Estimates for ideal, clean interfaces

orthorhombic CaTi2O4(010)/tetragonal Hf3Ge2(111) interface by ML-r²SCAN+rVV10 -> work of separation per unit area 2.31 J/m²
Cd(0001) on InTaO4(−111) (wolframite structure) by ML-r²SCAN+rVV10 (remark: this method failed a lab check: a work of adhesion's change between two substrates) -> interface separation energy 0.59 J/m²
cubic SrMg(110)/tetragonal Sn(100) interface by ML-r²SCAN+rVV10 -> work of separation per unit area 1.49 J/m²
hexagonal CuS(0001)/trigonal Li2ZrF6(10-11) interface by ML-r²SCAN+rVV10 (remark: this method failed a lab check: work of separation) -> work of separation per unit area 0.29 J/m²
Pt3Sn(111) coating on MgCO3(10−14) by ML-r²SCAN+rVV10 (remark: this method failed a lab check: a work of adhesion's change between two substrates) -> interface separation energy 0.5 J/m²
P63/mmc Ti3Al(0001) on Fm-3m SrF2(110) by ML-r²SCAN+rVV10 (remark: this method failed a lab check: work of separation) -> work of separation per unit area 0.72 J/m²
B1 ThSe(100)/trigonal Ta2C(01-11) interface by ML-r²SCAN+rVV10 -> work of separation per unit area 1.99 J/m²
CsCl-type HoMg(100)/tetragonal Tb2O2Te(102) interface by ML-r²SCAN+rVV10 (remark: this method failed a lab check: work of separation) -> work of separation per unit area 1.74 J/m²
tetragonal CuAu(101)/rhombohedral KErS2(10-11) interface by ML-r²SCAN+rVV10 (remark: this method failed a lab check: work of separation) -> work of separation per unit area 0.81 J/m²
Fm-3m Al(111) on Pm-3m CoAl(110) by ML-r²SCAN+rVV10 -> work of separation per unit area 3.12 J/m²
Pm-3m AuZn(100) on Pnnm OsSb2(101) by ML-r²SCAN+rVV10 (remark: this method failed a lab check: work of separation) -> work of separation per unit area 2.12 J/m²
tetragonal LaCuOSe(102)/sulvanite-type Cu3TaTe4(110) interface by ML-r²SCAN+rVV10 -> work of separation per unit area 0.58 J/m²
cubic LuMg(100)/hexagonal NbSi2(10-11) interface by ML-r²SCAN+rVV10 -> work of separation per unit area 3.67 J/m²
CsCl-type TiRe(110)/orthorhombic CaTi2O4(021) interface by ML-r²SCAN+rVV10 -> work of separation per unit area 3.92 J/m²
tetragonal MoSi2(001)/α-Tl(0001) interface by ML-r²SCAN+rVV10 -> work of separation per unit area 1.36 J/m²
hexagonal MoP(0001)/orthorhombic Pd3B(001) interface by ML-r²SCAN+rVV10 -> work of separation per unit area 4.01 J/m²
cubic Laves phase MgCu2(110)/cubic Nb3Al2C(110) interface by ML-r²SCAN+rVV10 -> work of separation per unit area 3.26 J/m²
Cd(0001) on LaAlO3(10−14) (rhombohedral perovskite structure) by ML-r²SCAN+rVV10 (remark: this method failed a lab check: a work of adhesion's change between two substrates) -> interface separation energy 0.6 J/m²
Pmn21 Ag3PS4(010) on Pmc21 InGaN2(110) [wurtzite (10-10)] by ML-r²SCAN+rVV10 -> work of separation per unit area 0.74 J/m²
D0a Cu3Al(100)/zircon-type ZrSiO4(110) interface by ML-r²SCAN+rVV10 (remark: this method failed a lab check: work of separation) -> work of separation per unit area 0.93 J/m²
rhombohedral PdCoO2(01-15)/hexagonal Hf3Al3C5(0001) interface by ML-r²SCAN+rVV10 -> work of separation per unit area 3.69 J/m²
P-1 Bi4O7(010) on Pmn21 Cu2HgSiSe4(010) by ML-r²SCAN+rVV10 -> work of separation per unit area 0.39 J/m²
P-3m1 Sb2Te(0001) on P6/mmm LaCu2(10-10) by ML-r²SCAN+rVV10 -> work of separation per unit area 2.18 J/m²
hexagonal NbN(10-10)/L12-ordered CuAu3(110) interface by ML-r²SCAN+rVV10 -> work of separation per unit area 1.82 J/m²